Estimates for ideal, clean interfaces

According to ML-r2SCAN+rVV10, P63/mmc Mg(0001) on I4/mcm Hf2Si(001) has a work of separation of 2.31 J/m².
At the ML-r2SCAN+rVV10 level, a film of TiW(100) [bcc (100)] on Ta(100) shows a work of separation of 6.18 J/m².
According to ML-r2SCAN+rVV10, a film of ZnGa2Te4(100) on MgGeP2(001) has a work of separation of 1.08 J/m².
At the ML-r2SCAN+rVV10 level, a film of LiI(100) on BaZrN2(001) shows a work of separation of 0.51 J/m².
At the ML-r2SCAN+rVV10 level, a film of monoclinic ZrO2(110) on BaS3(100) shows a work of separation of 0.61 J/m².
According to ML-r2SCAN+rVV10, a film of Mo3B2(110) on ScB2(0001) has a work of separation of 6.35 J/m².
According to ML-r2SCAN+rVV10, Na(110) on CeO2(110) (remark: this method failed a lab check: a work of adhesion's change between two substrates) has a work of separation of 1.2 J/m².
According to ML-r2SCAN+rVV10, a film of YPt2(100) on Pb(100) has a work of separation of 1.86 J/m².